Surrogate-model predictions

Formula  Symmetry  System  Functional  Result
h-BN  P63/mmc  Hf on B's site next to Mg on B's site  ML-HSE06  pair binding energy at total charge 0 1.59 eV
Cu2O  -  -1 state of diffusing Sb interstitials, cuprite  ML-estimated r2SCAN  hopping barrier for long-range diffusion 0.46 eV